Values estimated by a neural network.

[an ML model of a dielectric-dependent hybrid with spin–orbit coupling] junction between β-Al1.5In0.25Ga0.25O3 and β-Al1.25In0.5Ga0.25O3 (substrate: β-Ga2O3(−201)) (remark: this method failed a lab check): hole barrier from β-Al1.5In0.25Ga0.25O3 into β-Al1.25In0.5Ga0.25O3 = -0.3 eV
[ML-r2SCAN meta-GGA] SLaPd4In2 [R-3]: plasma energy ħω_p = 3.4 eV
[ML-r2SCAN meta-GGA] CeCrS3 [Pnma]: high-frequency dielectric constant = 10
[ML-r2SCAN meta-GGA] SiO2/HfO2 (amorphous, oxide dipole layer with La/Li = 75/25) (remark: a learned potential made the glass; this method failed a lab check; the HfO2 is largely crystalline): Vt shift = -0.74 V
[ML-RPBE] RhYSr2O6 (1 1 0) surface [Fm-3m]: CO adsorption energy (RPBE) = -1.1 eV
[ML-r2SCAN with HSE06 band edges] HfGa3 in contact with InGaP2 (001) (remark: this method failed a lab check): Schottky barrier height for electrons = 0.8 eV
[ML-r2SCAN+rVV10] amorphous Si89Nb11 oxide (remark: a learned potential made the glass): elastic modulus = 63 GPa
[ML-r2SCAN with HSE06 band edges] ordered Hf0.5Ti0.5O2 [P-1], tin substituting for hafnium, in the growth that favours it most (remark: further charges may be stable): midgap formation energy = 0.7 eV
[ML-r2SCAN meta-GGA] La3GeN4H [I4/mcm]: shear modulus of elasticity = 75 GPa
[ML-r2SCAN meta-GGA] non-crystalline Si0.97Y0.03O1.78N0.13 (remark: a learned potential made the glass): estimated bandgap energy with band tails included = 4.3 eV
[ML-r2SCAN meta-GGA] ReNaO4 [Cmcm]: compression modulus = 22 GPa
[ML-r2SCAN+D3] non-crystalline Ge27As46Te17Se10 (at.%) (remark: a learned potential made the glass): energy of formation per atom = 0.1 eV per atom
[ML-r2SCAN+rVV10] Ta (110)/BaZrO3 (100) junction (remark: this method failed a lab check): W_sep = 2.0 J/m^2
[ML-r2SCAN+rVV10] Mg (0001)/ML α-In2Se3 (tetrahedral In down) junction: unrelaxed work of adhesion = 1.0 J/m^2
[ML-HSE06, on the structure from r2SCAN+rVV10] Zn2GeS4 [Pmn21]: HSE06 electronic dielectric constant = 5.3
[ML-r2SCAN+rVV10 with HSE06 band edges] Fe3CuP2Te2 [P-4m2], copper vacancy, in the growth that favours it most (remark: further charges may be stable): midgap formation energy = 0.2 eV
[ML-r2SCAN meta-GGA] Tc3Pt on amorphous HfO2 (remark: a learned potential made the glass): unrelaxed W_sep = 2.4 J/m^2
[ML-r2SCAN+D4] V2CrTe4 (1 0 0) surface [C2/m]: surface energy γ = 0.6 J/m^2
[ML-r2SCAN+rVV10 with HSE06 band edges] body-centered cubic W (110)/NdScO3 (100) contact (remark: this method failed a lab check; 4f levels left out): Schottky barrier height for electrons = 1.9 eV
[ML-r2SCAN+rVV10] film of Al3Sc (111) on polar orthorhombic hafnia-type ZrO2 (110) (remark: this method failed a lab check): W_sep = 1.5 J/m^2
[ML-r2SCAN+U and HSE06] ZrBaOF4 [Pbcm]: total (electronic + ionic) dielectric constant = 13
[ML-r2SCAN+rVV10] Bi4Pd2Ba3 [C2/m]: shear modulus of elasticity = 19 GPa
[ML-r2SCAN+rVV10] Ga2ZnO4 (0001) surface [P-3m1]: E_vac − E_VBM = 6.2 eV
[ML-r2SCAN meta-GGA] InIrY2C [P4/mmm]: plasma energy ħω_p = 4.9 eV
[ML-HSE06 with spin–orbit coupling] ZnSe/AlAs0.3125Sb0.6875 on In0.625Al0.375As(001) (remark: this method failed a lab check): hole barrier from ZnSe into AlAs0.3125Sb0.6875 = -1.0 eV
[ML-r2SCAN meta-GGA] CaTiGeO5 [C2/c], (100) surface, from the bulk band edges: E_vac − E_VBM = 7.3 eV
[ML-r2SCAN+rVV10 with HSE06 band edges] SnO (001) with a Ca3WO6 (001) overlayer: hole barrier from Ca3WO6 into SnO = -3.0 eV
[ML-r2SCAN meta-GGA] LiScGe2O6 [Pbca], at 300 K: isotope-pure lattice thermal conductivity (LTC) = 2.7 W/m-K
[ML-r2SCAN meta-GGA] La2MgRhO6 [P21/c] (remark: without LO-TO splitting): highest Γ-point phonon frequency = 671 1/cm
[ML-r2SCAN meta-GGA] ordered Mg0.25Zn0.75S [R3m]: electronic contribution to the dielectric constant from r2SCAN = 5.0
[ML-r2SCAN meta-GGA] A15 W, Se in dilute solid solution: enthalpy of solution from the pure element = 2.7 eV
[ML-r2SCAN+rVV10] Ga6ThTe8 [P-3m1], (10-12) surface: surface energy γ = 0.4 J/m^2